Task: estimate the ML-r2SCAN meta-GGA result for tetragonal NaLiCN2 (P4/nmm, tetragonal).
Answer: low-frequency dielectric constant 7.0

Q: What does ML-r²SCAN+U+rVV10 give for trigonal Cs3PbCd2Br9 (P-3m1, trigonal)?
A: The hole mass is 0.72 mₑ.